Approximate values from a learned model for possibly hypothetical materials (not simulated directly)

* Ho2IrSn3 (space group Pmma, #51), (100) face: ML-DFT (r2SCAN) surface energy γ 1.0 J/m2
* interface between Ag (111) and YOF (0001): ML-r2SCAN+rVV10 with HSE06 band edges E_c − E_F at the interface 3.2 eV
* Mn2CrGa2I2Br4Cl2 (space group P4/nmm): ML-hybrid DFT (HSE06) predicted band gap E_g 2.1 eV
* Ta2B2P (space group P-6m2), (0001) surface: an ML model of the study of adsorption in HSE06 (starting from r2SCAN's structures) HSE06 adsorption energy of CO -2.0 eV
* Cu3AuS2 (space group P1, #1), (1-10) face: ML-r2SCAN+rVV10 surface energy γ 0.5 J/m2
* melt-quenched amorphous As0.5S0.45Si0.05: ML-r2SCAN+D3 (remark: a learned potential made the glass) predicted E_g excluding tail states 1.9 eV
* amorphous Al71Ge16W13 oxide: ML-r2SCAN+rVV10 (remark: a learned potential made the glass) density ρ 4.1 g/cm^3
* interface between Ag (001) and NaCl (110): ML-r2SCAN+rVV10 (remark: this method failed a lab check) work of separation 0.5 J/m2
* PtTe–PtSe2 monolayer interface: ML-r2SCAN+rVV10 energy per unit area to separate the interface into unrelaxed slabs 0.4 J/m2
* film of cubic ZrO2 (110) on LaCuOS (102): ML-r2SCAN+rVV10 with HSE06 band edges valence band lineup (ZrO2 measured from LaCuOS) -2.4 eV
* Be5I2O12 (space group Pn-3, #201): an ML model of an optimally tuned hybrid with spin-orbit coupling predicted band gap E_g 5.0 eV
* P63/mmc V2AlC(10-10) on P21/m ZrS3(001): ML-r2SCAN+rVV10 (remark: this method failed a lab check) work of separation 1.1 J/m2
* Mg2Te6Mo3As14 (space group P3m1, #156), (10-12) face: ML-DFT (r2SCAN) surface energy γ 0.5 J/m2
* GeMoIrO7 (space group R-3m), (10-11) surface: ML-DFT (r2SCAN) work function 6.7 eV
* Ba2Ta9Ag2Bi3 (space group Cmc21, #36), (130) face: ML-r2SCAN+rVV10 work function 3.4 eV
* CdMn(AsO3)2 (space group R-3, #148): ML-hybrid DFT (HSE06) predicted band gap E_g 3.2 eV